Ga₄Sb₂SeSi (space group P2₁) was studied in ML-r2SCAN meta-GGA, where its κ_L (avg., isotopically pure, 300 K, r2SCAN-BTE) equals 9.7 W m⁻¹ K⁻¹. Ca₂NbO₆W (space group P2₁/c) (at 300 K) was studied in ML-r2SCAN+U, where its phonon thermal conductivity of the isotopically pure crystal equals 5.6 W m⁻¹ K⁻¹. Within ML-r2SCAN meta-GGA, NiS₄TiV (space group Cm) (at 300 K) is found to have a phonon thermal conductivity of the isotopically pure crystal of 4.8 W m⁻¹ K⁻¹. HfO₁₂Tb₄Zr₂ (space group Pmmn) was studied in ML-r2SCAN meta-GGA, where its κ_L (avg., isotopically pure, 300 K, r2SCAN-BTE) equals 5.9 W m⁻¹ K⁻¹. Within ML-r2SCAN+U, LiNa₂Nb₂O₆Ta (space group Cmcm) (at 300 K) is found to have a phonon thermal conductivity of the isotopically pure crystal of 18.1 W m⁻¹ K⁻¹. C₁₂Cu₉MgS₄Sb₅ (space group I4̄2m) (at 300 K) was studied in ML-r2SCAN meta-GGA, where its phonon thermal conductivity of the isotopically pure crystal equals 5.0 W m⁻¹ K⁻¹. Within ML-r2SCAN meta-GGA, Y3LaN4 (space group Pmc21) is found to have a κ_L (avg., isotopically pure, 300 K, r2SCAN-BTE) of 11.3 W m⁻¹ K⁻¹. Ba₂O₆WZn (space group Fm3̄m) (at 300 K) was studied in ML-r2SCAN meta-GGA, where its phonon thermal conductivity of the isotopically pure crystal equals 4.5 W m⁻¹ K⁻¹. Cu₂MnS₃SeSn (space group Cm) was studied in ML-r2SCAN meta-GGA, where its κ_L (avg., isotopically pure, 300 K, r2SCAN-BTE) equals 5.7 W m⁻¹ K⁻¹. EuGeS₃ (space group P1̄) (at 300 K) was studied in ML-r2SCAN+rVV10, where its phonon thermal conductivity of the isotopically pure crystal equals 1.23 W m⁻¹ K⁻¹. Within ML-r2SCAN meta-GGA, Sr2Si (space group P2) (at 300 K) is found to have a phonon thermal conductivity of the isotopically pure crystal of 1.31 W m⁻¹ K⁻¹. Within ML-r2SCAN+rVV10, FrRbS (space group R3̄m) (at 300 K) is found to have a phonon thermal conductivity of the isotopically pure crystal of 0.93 W m⁻¹ K⁻¹. Within ML-r2SCAN+rVV10, GeTe₄Zr (space group Cmc2₁) is found to have a κ_L (avg., isotopically pure, 300 K, r2SCAN-BTE) of 3.6 W m⁻¹ K⁻¹. Within ML-r2SCAN meta-GGA, Ni₂O₈P₂Sr (space group P3̄) is found to have a κ_L (avg., isotopically pure, 300 K, r2SCAN-BTE) of 1.94 W m⁻¹ K⁻¹. Am₂GeMoO₈ (space group P1̄) was studied in ML-r2SCAN meta-GGA, where its κ_L (avg., isotopically pure, 300 K, r2SCAN-BTE) equals 2.72 W m⁻¹ K⁻¹. Ag₂GeMgS₄ (space group Pmn2₁) was studied in ML-r2SCAN+rVV10, where its κ_L (avg., isotopically pure, 300 K, r2SCAN-BTE) equals 0.90 W m⁻¹ K⁻¹. B₂Be₂O₅ (space group P2₁) (temperature: 300) was studied in ML-r2SCAN meta-GGA, where its κ_L (avg., isotopically pure, 300 K, r2SCAN-BTE) equals 81 W m⁻¹ K⁻¹. Al₂SSe₂ (space group Imm2) (at 300 K) was studied in ML-r2SCAN+rVV10, where its phonon thermal conductivity of the isotopically pure crystal equals 14.2 W m⁻¹ K⁻¹. BFeInLaO₆ (space group Cm) (at 300 K) was studied in ML-r2SCAN meta-GGA, where its phonon thermal conductivity of the isotopically pure crystal equals 3.8 W m⁻¹ K⁻¹. As₃Ca₃La (space group P2₁3) (temperature: 300) was studied in ML-r2SCAN meta-GGA, where its κ_L (avg., isotopically pure, 300 K, r2SCAN-BTE) equals 1.70 W m⁻¹ K⁻¹. CrCsKO₄ (space group P2₁/m) (at 300 K) was studied in ML-r2SCAN meta-GGA, where its phonon thermal conductivity of the isotopically pure crystal equals 0.59 W m⁻¹ K⁻¹. Pd₂RbSe₃ (space group R3̄m) was studied in ML-r2SCAN meta-GGA, where its κ_L (avg., isotopically pure, 300 K, r2SCAN-BTE) equals 1.94 W m⁻¹ K⁻¹. Within ML-r2SCAN+rVV10, Zn5Hg3P4S18 (space group P422) (at 300 K) is found to have a phonon thermal conductivity of the isotopically pure crystal of 0.97 W m⁻¹ K⁻¹. Within ML-r2SCAN meta-GGA, As₄BeTi₂Zn (space group I4̄) (temperature: 300) is found to have a κ_L (avg., isotopically pure, 300 K, r2SCAN-BTE) of 16.3 W m⁻¹ K⁻¹. WVAsO6 (space group P42nm) (at 300 K) was studied in ML-r2SCAN+U, where its phonon thermal conductivity of the isotopically pure crystal equals 8.0 W m⁻¹ K⁻¹. Within ML-r2SCAN+rVV10, In₃RbSb₂Te₂ (space group I4̄m2) (temperature: 300) is found to have a κ_L (avg., isotopically pure, 300 K, r2SCAN-BTE) of 1.58 W m⁻¹ K⁻¹. Within ML-r2SCAN+U, Bi₂CoO₆Sb (space group C2/c) (at 300 K) is found to have a phonon thermal conductivity of the isotopically pure crystal of 1.66 W m⁻¹ K⁻¹. C15H14InNOS (space group P-1) (at 300 K) was studied in ML-r2SCAN+rVV10, where its phonon thermal conductivity of the isotopically pure crystal equals 1.45 W m⁻¹ K⁻¹. Ca₂Se₅Tb₂ (space group P3̄m1) (at 300 K) was studied in ML-r2SCAN+rVV10, where its phonon thermal conductivity of the isotopically pure crystal equals 4.9 W m⁻¹ K⁻¹. Within ML-r2SCAN meta-GGA, BaMg₃O₄ (space group Aem2) is found to have a κ_L (avg., isotopically pure, 300 K, r2SCAN-BTE) of 5.6 W m⁻¹ K⁻¹. Within ML-r2SCAN+rVV10, CuKNd₂S₄ (space group Cmcm) (at 300 K) is found to have a phonon thermal conductivity of the isotopically pure crystal of 2.41 W m⁻¹ K⁻¹. Sr6MgHf(BO3)6 (space group R-3) was studied in ML-r2SCAN meta-GGA, where its κ_L (avg., isotopically pure, 300 K, r2SCAN-BTE) equals 1.79 W m⁻¹ K⁻¹.